{"formula": "Sc(10-10) contact to ML InSe", "xc": "ML-r2SCAN+rVV10 with HSE06 band edges", "remark": "this method failed a lab check", "Schottky barrier height for electrons [eV]": 0.94}
{"formula": "monolayer MoTe2 on NiSi2(111)", "xc": "ML-r2SCAN+rVV10 with HSE06 band edges", "remark": "this method failed a lab check", "Schottky barrier height for electrons [eV]": 0.61}